Compound & Method & Remark & Result \\
\hline
β-Al0.75Ga1.25O3/β-Al0.25In0.25Ga1.5O3 grown on β-Al0.5In0.25Ga1.25O3(001) & an ML model of a dielectric-dependent hybrid + spin-orbit coupling & this method failed a lab check & valence band step from β-Al0.25In0.25Ga1.5O3 to β-Al0.75Ga1.25O3 -0.04 eV \\
β-Al1.25In0.25Ga0.5O3/β-In0.25Ga1.75O3 grown on β-Al0.25Ga1.75O3(010) & an ML model of a dielectric-dependent hybrid + spin-orbit coupling & this method failed a lab check & valence band step from β-In0.25Ga1.75O3 to β-Al1.25In0.25Ga0.5O3 -0.11 eV \\
NaSbO3/BaTiO3 grown on BaSnO3(001) & an ML model of a dielectric-dependent hybrid + spin-orbit coupling & this method failed a lab check & valence band step from BaTiO3 to NaSbO3 -0.59 eV \\
KTa0.25Nb0.75O3/PbHfO3 grown on NdScO3(001) & an ML model of a dielectric-dependent hybrid + spin-orbit coupling & this method failed a lab check & valence band step from PbHfO3 to KTa0.25Nb0.75O3 -0.74 eV \\
NaSbO3/BiGa0.5Lu0.5O3 grown on PbHfO3(001) & an ML model of a dielectric-dependent hybrid + spin-orbit coupling & this method failed a lab check & valence band step from BiGa0.5Lu0.5O3 to NaSbO3 -1.11 eV \\
KNbO3/Ca0.5Pb0.5HfO3 grown on Y0.5Bi0.5ScO3(001) & an ML model of a dielectric-dependent hybrid + spin-orbit coupling & this method failed a lab check & valence band step from Ca0.5Pb0.5HfO3 to KNbO3 -0.96 eV \\
SrSn0.25Ti0.75O3/PbSnO3 on K0.5Ag0.5TaO3(001) & an ML model of a dielectric-dependent hybrid + spin-orbit coupling & this method failed a lab check & valence band step from PbSnO3 to SrSn0.25Ti0.75O3 -0.53 eV \\
β-Ga2O3/β-Al0.25In0.5Ga1.25O3 grown on β-Ga2O3(001) & an ML model of a dielectric-dependent hybrid + spin-orbit coupling & this method failed a lab check & valence band step from β-Al0.25In0.5Ga1.25O3 to β-Ga2O3 -0.19 eV \\
β-Al0.25Ga1.75O3/β-Ga2O3 on β-Al0.5In0.5GaO3(001) & an ML model of a dielectric-dependent hybrid + spin-orbit coupling & this method failed a lab check & valence band step from β-Ga2O3 to β-Al0.25Ga1.75O3 0.01 eV \\
LaScO3/La0.5Bi0.5ScO3 on LaSc0.25In0.75O3(001) & an ML model of a dielectric-dependent hybrid + spin-orbit coupling & this method failed a lab check & valence band step from La0.5Bi0.5ScO3 to LaScO3 -0.65 eV \\
β-Al0.5In0.25Ga1.25O3/β-Al1.25In0.25Ga0.5O3 grown on β-Al0.25Ga1.75O3(010) & an ML model of a dielectric-dependent hybrid + spin-orbit coupling & this method failed a lab check & valence band step from β-Al1.25In0.25Ga0.5O3 to β-Al0.5In0.25Ga1.25O3 0.25 eV \\
Sr0.5Ca0.5TiO3/CaHf0.5Ti0.5O3 grown on BiScO3(001) & an ML model of a dielectric-dependent hybrid + spin-orbit coupling & this method failed a lab check & valence band step from CaHf0.5Ti0.5O3 to Sr0.5Ca0.5TiO3 0.52 eV \\
PbTiO3/BiAl0.25Sc0.75O3 grown on NaSbO3(001) & an ML model of a dielectric-dependent hybrid + spin-orbit coupling & this method failed a lab check & valence band step from BiAl0.25Sc0.75O3 to PbTiO3 0.21 eV \\
β-Al1.5In0.25Ga0.25O3/β-AlIn0.25Ga0.75O3 grown on β-Al1.5In0.25Ga0.25O3(010) & an ML model of a dielectric-dependent hybrid + spin-orbit coupling & this method failed a lab check & valence band step from β-AlIn0.25Ga0.75O3 to β-Al1.5In0.25Ga0.25O3 -0.12 eV \\
KNbO3/LaSc0.75Y0.25O3 grown on SrHfO3(001) & an ML model of a dielectric-dependent hybrid + spin-orbit coupling & this method failed a lab check & valence band step from LaSc0.75Y0.25O3 to KNbO3 0.38 eV \\
NaNbO3/SrSnO3 grown on La0.5Bi0.5Ga0.75Sc0.25O3(001) & an ML model of a dielectric-dependent hybrid + spin-orbit coupling & this method failed a lab check & valence band step from SrSnO3 to NaNbO3 0.61 eV \\